Machine-learning estimates for known or invented materials:

Formula	Theory	Remark	Conduction-edge offset (insulator relative to the semiconductor) [eV]
a-Sc<sub>2</sub>Ge<sub>2</sub>O<sub>7</sub> in contact with SiGe	ML-r2SCAN with hybrid band edges	a learned potential made the glass; this method failed a lab check	1.44
amorphous Pr0.7Al0.3O1.5 on Si3Ge	ML-r2SCAN with hybrid band edges	a learned potential made the glass; this method failed a lab check; 4f levels left out	2.16
a-Nb<sub>0.7</sub>Mg<sub>0.3</sub>O<sub>2.05</sub> in contact with GaN	ML-r2SCAN with hybrid band edges	a learned potential made the glass; this method failed a lab check	1.04
amorphous GeMgO3 on In2AsP	ML-r2SCAN with hybrid band edges	a learned potential made the glass; this method failed a lab check	2.05
a-Ti<sub>0.8</sub>Y<sub>0.2</sub>O<sub>1.9</sub> in contact with 4H-SiC	ML-r2SCAN with hybrid band edges	a learned potential made the glass; this method failed a lab check	-0.41
a-Y<sub>0.7</sub>Zr<sub>0.3</sub>O<sub>1.65</sub> in contact with Ge<sub>7</sub>Sn	ML-r2SCAN with hybrid band edges	a learned potential made the glass; this method failed a lab check	2.96
a-NbTaO<sub>5</sub> in contact with GaN	ML-r2SCAN with hybrid band edges	a learned potential made the glass; this method failed a lab check	0.89
a-La<sub>0.6</sub>Si<sub>0.4</sub>O<sub>1.7</sub> in contact with Si	ML-r2SCAN with hybrid band edges	a learned potential made the glass; this method failed a lab check	2.37
a-Hf<sub>0.5</sub>Sc<sub>0.5</sub>O<sub>1.5</sub>N<sub>0.17</sub> in contact with GaN	ML-r2SCAN with hybrid band edges	a learned potential made the glass; this method failed a lab check	1.53
amorphous Si0.8Ga0.2O0.76P0.76 on 4H-SiC	ML-r2SCAN with hybrid band edges	a learned potential made the glass; this method failed a lab check	1.33
a-Hf<sub>0.5</sub>Zr<sub>0.5</sub>O<sub>1.45</sub>N<sub>0.36</sub> in contact with 4H-SiC	ML-r2SCAN with hybrid band edges	a learned potential made the glass; this method failed a lab check	0.05
a-Ho<sub>0.7</sub>Mg<sub>0.3</sub>O<sub>1.35</sub> in contact with 4H-SiC	ML-r2SCAN with hybrid band edges	a learned potential made the glass; this method failed a lab check; 4f levels left out	-0.09
a-Hf<sub>0.8</sub>Ba<sub>0.2</sub>O<sub>1.8</sub> in contact with GaN	ML-r2SCAN with hybrid band edges	a learned potential made the glass; this method failed a lab check	1.99
amorphous Sm0.9P0.1O1.6 on monolayer WSe2	ML-r2SCAN with hybrid band edges	a learned potential made the glass; this method failed a lab check; 4f levels left out	2.73
a-B<sub>2</sub>Ca<sub>2</sub>O<sub>5</sub> in contact with 4H-SiC	ML-r2SCAN with hybrid band edges	a learned potential made the glass; this method failed a lab check	1.02
a-Al<sub>0.9</sub>Ge<sub>0.1</sub>O<sub>1.55</sub> in contact with monolayer MoS<sub>2</sub>	ML-r2SCAN with hybrid band edges	a learned potential made the glass; this method failed a lab check	1.92